Estimates for ideal, clean interfaces

Formula, Functional, Remark, Result
CsCl-type YAg (110) with a trigonal Ag2F (01-11) overlayer, ML-predicted r2SCAN+rVV10, -, ideal work of separation (W_sep) 3.11 J m⁻²
trigonal SrSb2O6 (11-20) with a hexagonal Mg (10-10) overlayer, ML-predicted r2SCAN+rVV10, this method failed a lab check: work of separation, ideal work of separation (W_sep) 3.26 J m⁻²
hexagonal K3P (10-10) with a cubic NiMnSb (111) overlayer, ML-predicted r2SCAN+rVV10, this method failed a lab check: work of separation, ideal work of separation (W_sep) 0.87 J m⁻²
V (110)/corundum-structured In2O3 (01−12), ML-predicted r2SCAN+rVV10, this method failed a lab check: a work of adhesion's change between two substrates, separation work 4.11 J m⁻²
hexagonal Hf (0001) with a hexagonal V2AlC (10-10) overlayer, ML-predicted r2SCAN+rVV10, -, ideal work of separation (W_sep) 3.02 J m⁻²
delafossite PtCoO2 (0001) with a hexagonal LiPd (10-10) overlayer, ML-predicted r2SCAN+rVV10, -, ideal work of separation (W_sep) 4.48 J m⁻²
P-31m CaSb2O6(10-12) on Fm-3m KBr(100), ML-predicted r2SCAN+rVV10, -, ideal work of separation (W_sep) 0.46 J m⁻²
P-3m1 NiTe2(0001) on P-3m1 Ho2O2Se(01-11), ML-predicted r2SCAN+rVV10, this method failed a lab check: work of separation, ideal work of separation (W_sep) 0.4 J m⁻²
C-type Ho2O3 (110) with a hexagonal NbB2 (10-11) overlayer, ML-predicted r2SCAN+rVV10, this method failed a lab check: work of separation, ideal work of separation (W_sep) 1.42 J m⁻²
monoclinic CuAl (001) with a cubic SrPd2 (100) overlayer, ML-predicted r2SCAN+rVV10, -, ideal work of separation (W_sep) 3.08 J m⁻²
tetragonal Hf3Ge2 (111) with a tetragonal Ta2Si (101) overlayer, ML-predicted r2SCAN+rVV10, -, ideal work of separation (W_sep) 3.6 J m⁻²
P63/mmc Zn(0001) on Fd-3m MgCu2(110), ML-predicted r2SCAN+rVV10, -, ideal work of separation (W_sep) 2.39 J m⁻²
hexagonal C (0001) with a cubic PdCu3 (111) overlayer, ML-predicted r2SCAN+rVV10, -, ideal work of separation (W_sep) 0.49 J m⁻²
ζ-Fe2N-type W2C (010) with an orthorhombic CuTe (001) overlayer, ML-predicted r2SCAN+rVV10, -, ideal work of separation (W_sep) 1.66 J m⁻²
Pb (111)/ZnWO4 (010), ML-predicted r2SCAN+rVV10, this method failed a lab check: a work of adhesion's change between two substrates, separation work 0.47 J m⁻²
α-Al (100) with a cubic FeRh (111) overlayer, ML-predicted r2SCAN+rVV10, -, ideal work of separation (W_sep) 3.78 J m⁻²
tetragonal Bi2OS2 (001) with a hexagonal Nb4AlC3 (0001) overlayer, ML-predicted r2SCAN+rVV10, this method failed a lab check: work of separation, ideal work of separation (W_sep) 2.8 J m⁻²
cubic ZrRh3 (111) with a face-centered cubic Rh (100) overlayer, ML-predicted r2SCAN+rVV10, -, ideal work of separation (W_sep) 4.86 J m⁻²
antifluorite K2Te (110) with a tetragonal CuGaSe2 (110) overlayer, ML-predicted r2SCAN+rVV10, -, ideal work of separation (W_sep) 0.57 J m⁻²
B2 PrHg (111) with a bct In (110) overlayer, ML-predicted r2SCAN+rVV10, -, ideal work of separation (W_sep) 1.85 J m⁻²
TiN (001)/MgGa2O4 (001), ML-predicted r2SCAN+rVV10, this method failed a lab check: a work of adhesion's change between two substrates, separation work 2.12 J m⁻²
rhombohedral CuGaO2 (01-12) with a tetragonal Hf3Te2 (001) overlayer, ML-predicted r2SCAN+rVV10, this method failed a lab check: work of separation, ideal work of separation (W_sep) 0.44 J m⁻²
cubic BaF2 (110) with a delafossite PtCoO2 (01-12) overlayer, ML-predicted r2SCAN+rVV10, this method failed a lab check: work of separation, ideal work of separation (W_sep) 0.75 J m⁻²
orthorhombic Cu2GeTe3 (010) with an orthorhombic Y3Ge5 (011) overlayer, ML-predicted r2SCAN+rVV10, -, ideal work of separation (W_sep) 1 J m⁻²
Fd-3m SrPd2(110) on F-43m SiC(110), ML-predicted r2SCAN+rVV10, this method failed a lab check: work of separation, ideal work of separation (W_sep) 2.85 J m⁻²
rhombohedral B (01-12) with an orthorhombic InI (010) overlayer, ML-predicted r2SCAN+rVV10, -, ideal work of separation (W_sep) 1.81 J m⁻²
orthorhombic CuSbS2 (001) with a monoclinic Ir4Si5 (001) overlayer, ML-predicted r2SCAN+rVV10, this method failed a lab check: work of separation, ideal work of separation (W_sep) 1.84 J m⁻²
hexagonal Nb3S4 (11-20) with an orthorhombic Pt2Ge3 (001) overlayer, ML-predicted r2SCAN+rVV10, -, ideal work of separation (W_sep) 1.45 J m⁻²
α-V3S (101) with a cubic LuPd (110) overlayer, ML-predicted r2SCAN+rVV10, -, ideal work of separation (W_sep) 2.74 J m⁻²
orthorhombic ScGe2 (010) with a cubic La (100) overlayer, ML-predicted r2SCAN+rVV10, -, ideal work of separation (W_sep) 2.98 J m⁻²
trigonal CdAs2O6 (10-11) with a body-centered cubic Mo (110) overlayer, ML-predicted r2SCAN+rVV10, this method failed a lab check: work of separation, ideal work of separation (W_sep) 2.94 J m⁻²
tetragonal Na2HgO2 (110) with a hexagonal Ru (0001) overlayer, ML-predicted r2SCAN+rVV10, this method failed a lab check: work of separation, ideal work of separation (W_sep) 2.38 J m⁻²